These calculated values have been blurred a little, so none is exact

Crystal	Symmetry	Case	Method	Remark	Result
4H-SiC	-	Cl on C's site next to Si on C's site	approximate HSE06	-	+1/0 thermodynamic level below the CBM 0.62 eV
GaP	F-43m	Al_i in charge state +3, zinc-blende	approximate r2SCAN	-	activation energy for migration (in all three dimensions) 1.15 eV
monoclinic HfO2	-	carbon in place of one oxygen atom next to fluorine replacing an oxygen atom	approximate HSE06	C_O–F_O(+5) may not be converged	ε(+5/+4) above the valence band maximum 2.04 eV
wurtzite GaN	-	In_Ga substitution paired with a Ga atom at an interstitial site	approximate HSE06	-	thermodynamic charge transition level (+3/+1) from the valence band 2.02 eV